Surrogate-model predictions

monoclinic HfO₂ in P2₁/c, cadmium–zirconium defect pair (CdHf–ZrHf) by ML-estimated hybrid DFT (HSE06) (remark: shallow levels aren't counted) -> double acceptor level (1-/2-) above Ev 1.14 eV
theta-Al₂O₃, phosphorus–selenium defect pair (PAl–SeO) by estimated hybrid DFT (HSE06) -> pair binding energy for P(Al)× + Se(O)× -> (P(Al)-Se(O))× (positive means attraction) 0.89 eV
α-quartz SiO2 in P3221, Ag on Si's site next to S on O's site by ML-estimated hybrid DFT (HSE06) (remark: shallow levels aren't counted) -> transition level (1-/3-) above Ev 5.1 eV
monoclinic ZrO₂, lanthanum–manganese defect pair (La(Zr)–Mnᵢ) by estimated hybrid DFT (HSE06) -> pair binding energy for La(Zr)× + Mnᵢ•••• -> (La(Zr)-Mnᵢ)•••• (positive means attraction) 0.49 eV
4H-SiC, scandium–carbon defect pair (Sc(C)–Cᵢ) by surrogate hybrid DFT (HSE06) (remark: shallow levels aren't counted) -> double acceptor level (1-/2-) below Ec 0.04 eV
GaN, lithium–manganese defect pair (Li(Ga)–Mnᵢ) by ML-estimated hybrid DFT (HSE06) -> pair binding energy for Li(Ga)′ + Mnᵢ•• -> (Li(Ga)-Mnᵢ)• (positive means attraction) 3.8 eV
Si, Crᵢ migration, neutral by ML-estimated DFT (r2SCAN) -> migration barrier 0.96 eV
zircon (ZrSiO₄), scandium–nitrogen defect pair (Sc(Zr)–Nᵢ) by ML-estimated hybrid DFT (HSE06) (remark: shallow levels aren't counted) -> double acceptor level (1-/2-) above Ev 3.57 eV
beta-Ga₂O₃, hafnium–molybdenum defect pair (HfGa–MoGa) by surrogate hybrid DFT (HSE06) -> pair binding energy for Hf(Ga)• + Mo(Ga)× -> (Hf(Ga)-Mo(Ga))• (positive means attraction) 0.07 eV
monoclinic InGaZnO₄ in P2/m, scandium–oxygen defect pair (Sc(Zn)–Oᵢ), modeled as an ordered alloy by estimated hybrid DFT (HSE06) (remark: shallow levels aren't counted) -> transition level (1+/1-) above Ev 2.14 eV
tetragonal HfSiO₄ in I4₁/amd, Yᵢ migration, zircon-type, +3 charge state by estimated DFT (r2SCAN) -> migration barrier 1.05 eV
2H-MoS₂ in P6₃/mmc, sodium–oxygen defect pair (Na(Mo)–Oᵢ) by ML-estimated hybrid DFT (HSE06) -> pair binding energy for EF = Ev + Eg/2 (positive means attraction) 0.74 eV